Approximate values from a learned model for materials that may not exist

With ML-r²SCAN, we obtain for tetragonal LaLiAs2 (I4/mmm, no. 139) a plasma frequency of 4.3 eV.